A fitted model's guesses for real and hypothetical materials (not simulated directly):

Calculations on CuAu8Ge2 in C2/m with ML-r²SCAN (remark: probably metallic, and in good metals electrons carry most of the heat) yield a minimum lattice thermal conductivity of 0.40 W/(m K).
With ML-r²SCAN, we obtain for amorphous Fe0.41Cu0.31B0.28 alloy (remark: a learned potential made the glass) a mean coordination of 12.